According to ML-r²SCAN, a dilute Al dopant in Cr (Im-3m, no. 229) has a heat of solution ΔH_sol from the pure element of -0.40 eV.
At the ML-r²SCAN level, a dilute Ti dopant in Ta (Im-3m, no. 229) shows a heat of solution ΔH_sol from the pure element of 0.30 eV.
At the ML-r²SCAN level, a dilute Se dopant in Hf (P6/mmm, no. 191) shows a heat of solution ΔH_sol from the pure element of -0.39 eV.
At the ML-r²SCAN level, a dilute Ga dopant in fcc Rh shows a heat of solution ΔH_sol from the pure element of -1.23 eV.
At the ML-r²SCAN level, a dilute Sb dopant in A15 W shows a heat of solution ΔH_sol from the pure element of 1.92 eV.
According to ML-r²SCAN, a dilute Sb dopant in Ag (Fm-3m, no. 225) has a heat of solution ΔH_sol from the pure element of 0.23 eV.
At the ML-r2SCAN+rVV10 level, a dilute Pt solute in Bi (R-3m) shows a heat of solution ΔH_sol from the pure element of 0.73 eV.
According to ML-r²SCAN, a dilute Mn dopant in Ir (Fm-3m, no. 225) has a heat of solution ΔH_sol from the pure element of -0.92 eV.
According to ML-r²SCAN, a dilute Ag dopant in As (I41/amd, no. 141) has a heat of solution ΔH_sol from the pure element of 0.47 eV.
At the ML-r²SCAN level, a dilute Ni dopant in Re (P63/mmc, no. 194) shows a heat of solution ΔH_sol from the pure element of 0.17 eV.